ML-r²SCAN+rVV10 predicts that the (101) Ru4VAl2Sn surface (P4/mmm) has a surface energy γ of 2.92 J/m2.
ML-DFT-r2SCAN predicts that the (0001) PtHfTiO6 surface (P312) has a surface energy γ of 1.28 J/m2.
ML-DFT-r2SCAN predicts that the (031) Sc7Nd2Te2 surface (Imm2) has a surface energy γ of 0.97 J/m2.
ML-r²SCAN+rVV10 gives the (0001) Ba4NiP3 surface (P-3) a surface energy γ of 0.50 J/m2.
ML-DFT-r2SCAN predicts that the (100) Li2ZnGa surface (F-43m) has a surface energy γ of 1.00 J/m2.
ML-DFT-r2SCAN predicts that the (310) Sc2AlSi2 surface (P4/mbm) has a surface energy γ of 1.42 J/m2.
ML-DFT-r2SCAN predicts that the (100) NaMn3O4 surface (Cmmm) has a surface energy γ of 0.69 J/m2.
ML-r²SCAN+U predicts that the (10-10) La2Fe2IrRhO12 surface (P63) has a surface energy γ of 0.99 J/m2.